Estimates, from a fitted model

# ML-estimated energy gap [eV]; ML-estimated Debye temperature [kelvin]
Lu$_{0.72}$Dy$_{0.28}$VO$_{4}$: 3.64, 406
trigonal Hf$_{0.4}$Ti$_{0.6}$Se$_{2}$ (P$\bar{3}$m1): 0.23, 213
W$_{0.03}$Te$_{0.97}$O$_{2}$: 3.47, 241
MnAsS: 1.18, 322
Sr2Ta2W3O16: 3.56, 357
Br$_{6}$Co$_{4}$Se$_{0.96}$S$_{0.04}$: 2.74, 146
ScSiAgS4: 2.47, 296
Al0.8B0.2VTe2O8: 2.90, 379
ClCs0.25Rb0.75: 8.10, 164
MgO6Br2: 5.49, 279
BaSb: 0.49, 177
RbGeF$_{3}$: 5.16, 188
Cr$_{0.85}$Gd$_{0.15}$O$_{2}$: 1.11, 494
Ce$_{0.05}$Pr$_{0.95}$MnO$_{3}$: 1.16, 438
As5Pb2MoIO12: 2.59, 230
Sr$_{3}$Se$_{3}$BrO$_{8}$: 4.32, 282